# A fitted model's guesses for real and hypothetical materials

Ge/SiGe (Ge content 34.375%), pseudomorphic on GaAs(001) by ML-HSE06 + spin-orbit coupling (remark: this method failed a lab check) -> valence-band offset (Ge minus Si₀.₆₅₆₂₅Ge₀.₃₄₃₇₅) 0.43 eV
Al0.1875Ga0.8125As0.4375P0.5625/GaAs0.875Sb0.125 on GaAs(001) by ML-HSE06 + spin-orbit coupling (remark: this method failed a lab check) -> valence-band offset (Al₀.₁₈₇₅Ga₀.₈₁₂₅As₀.₄₃₇₅P₀.₅₆₂₅ minus GaAs₀.₈₇₅Sb₀.₁₂₅) -0.49 eV
In₀.₁₂₅Ga₀.₈₇₅As₀.₄₃₇₅P₀.₅₆₂₅/AlAs, pseudomorphic on In₀.₇₅Al₀.₂₅As(001) by ML-HSE06 + spin-orbit coupling (remark: this method failed a lab check) -> valence-band offset (In₀.₁₂₅Ga₀.₈₇₅As₀.₄₃₇₅P₀.₅₆₂₅ minus AlAs) 0.42 eV
MgS/InAlP (In content 68.75%), pseudomorphic on GaAs(001) by ML-HSE06 + spin-orbit coupling (remark: this method failed a lab check) -> valence-band offset (MgS minus In₀.₆₈₇₅Al₀.₃₁₂₅P) -2.06 eV
InP/In₀.₁₈₇₅Al₀.₂₅Ga₀.₅₆₂₅As₀.₃₁₂₅Sb₀.₆₈₇₅, pseudomorphic on InP(001) by ML-HSE06 + spin-orbit coupling (remark: this method failed a lab check) -> valence-band offset (InP minus In₀.₁₈₇₅Al₀.₂₅Ga₀.₅₆₂₅As₀.₃₁₂₅Sb₀.₆₈₇₅) -1.00 eV
AlAsSb (Sb content 93.75%)/InAlAs (In content 56.25%), pseudomorphic on InP₀.₅Sb₀.₅(110) by ML-HSE06 + spin-orbit coupling (remark: this method failed a lab check) -> valence-band offset (AlAs₀.₀₆₂₅Sb₀.₉₃₇₅ minus In₀.₅₆₂₅Al₀.₄₃₇₅As) 0.21 eV
ZnCdS (Zn content 25%)/SiGe (Ge content 53.125%), pseudomorphic on Ge(110) by ML-HSE06 + spin-orbit coupling (remark: this method failed a lab check) -> valence-band offset (Zn₀.₂₅Cd₀.₇₅S minus Si₀.₄₆₈₇₅Ge₀.₅₃₁₂₅) -1.69 eV
SiGe (Ge content 81.25%)/In₀.₀₆₂₅Al₀.₃₁₂₅Ga₀.₆₂₅P, pseudomorphic on Ge(001) by ML-HSE06 + spin-orbit coupling (remark: this method failed a lab check) -> valence-band offset (Si₀.₁₈₇₅Ge₀.₈₁₂₅ minus In₀.₀₆₂₅Al₀.₃₁₂₅Ga₀.₆₂₅P) 0.88 eV
InAlAs (In content 56.25%)/MgSSe (Se content 75%), pseudomorphic on InAs(001) by ML-HSE06 + spin-orbit coupling (remark: this method failed a lab check) -> valence-band offset (In₀.₅₆₂₅Al₀.₄₃₇₅As minus MgS₀.₂₅Se₀.₇₅) 1.64 eV
In0.6875Ga0.3125As/MgS0.25Se0.75 on InAs0.75P0.25(001) by ML-HSE06 + spin-orbit coupling (remark: this method failed a lab check) -> valence-band offset (In₀.₆₈₇₅Ga₀.₃₁₂₅As minus MgS₀.₂₅Se₀.₇₅) 1.77 eV
Hg0.125Zn0.875S0.375Te0.625/AlP on GaAs(001) by ML-HSE06 + spin-orbit coupling (remark: this method failed a lab check) -> valence-band offset (Hg₀.₁₂₅Zn₀.₈₇₅S₀.₃₇₅Te₀.₆₂₅ minus AlP) 0.83 eV
GaP/Al₀.₂₅Ga₀.₇₅As₀.₃₁₂₅Sb₀.₆₈₇₅, pseudomorphic on MgSe(001) by ML-HSE06 + spin-orbit coupling (remark: this method failed a lab check) -> valence-band offset (GaP minus Al₀.₂₅Ga₀.₇₅As₀.₃₁₂₅Sb₀.₆₈₇₅) -0.57 eV
GeSn (Sn content 12.5%)/In₀.₇₅Al₀.₁₂₅Ga₀.₁₂₅As, pseudomorphic on GaSb(001) by ML-HSE06 + spin-orbit coupling (remark: this method failed a lab check) -> valence-band offset (Ge₀.₈₇₅Sn₀.₁₂₅ minus In₀.₇₅Al₀.₁₂₅Ga₀.₁₂₅As) 0.70 eV
GaAsP (P content 56.25%)/AlP, pseudomorphic on GaAs(001) by ML-HSE06 + spin-orbit coupling (remark: this method failed a lab check) -> valence-band offset (GaAs₀.₄₃₇₅P₀.₅₆₂₅ minus AlP) 0.75 eV
Ge/AlAsP (P content 50%), pseudomorphic on GaAs(001) by ML-HSE06 + spin-orbit coupling (remark: this method failed a lab check) -> valence-band offset (Ge minus AlAs₀.₅P₀.₅) 1.40 eV
In₀.₃₁₂₅Ga₀.₆₈₇₅As₀.₇₅Sb₀.₂₅/In₀.₀₆₂₅Al₀.₆₂₅Ga₀.₃₁₂₅Sb, pseudomorphic on GaSb(110) by ML-HSE06 + spin-orbit coupling (remark: this method failed a lab check) -> valence-band offset (In₀.₃₁₂₅Ga₀.₆₈₇₅As₀.₇₅Sb₀.₂₅ minus In₀.₀₆₂₅Al₀.₆₂₅Ga₀.₃₁₂₅Sb) -0.05 eV